Estimates from a network trained on simulations for real and hypothetical materials.

- InGa$_{7}$N$_{8}$ (Cm, no. 8), Ca substitutional on In: ML-HSE06 hybrid DFT (remark: further charges may be stable) transition level above valence band (0/-1) 0.5 eV